Properties predicted by machine learning for possibly hypothetical materials.

We ran ML-DFT (r2SCAN) on LaGeSr (P4/nmm) and found that its resistivity ρ at 300 K is 128 μΩ·cm.
When TiSi (Pnma) is calculated with ML-PBEsol+SOC, the resistivity ρ at 300 K is 21.5 μΩ·cm.
When Zr$_2$NbN (Cmc2$_1$) is calculated with ML-PBEsol+SOC, the resistivity ρ at 300 K is 51 μΩ·cm.
We ran ML-DFT (r2SCAN) on GeSbTe$_4$C$_2$ (P6$_3$/mmc) and found that its resistivity ρ at 300 K is 60 μΩ·cm.
We ran ML-DFT (r2SCAN) on OMg$_2$Si$_2$ (I4/mmm) and found that its resistivity ρ at 300 K is 24.8 μΩ·cm.
When SrCaSnN (Cmcm) is calculated with ML-DFT (r2SCAN), the resistivity ρ at 300 K is 50 μΩ·cm.
We ran ML-PBEsol+SOC on Al$_2$Zr$_6$N (Fm-3m) and found that its resistivity ρ at 300 K is 182 μΩ·cm.
When Ti$_6$ON$_2$ (Pnnm) is calculated with ML-DFT (PBEsol), the resistivity ρ at 300 K is 64 μΩ·cm.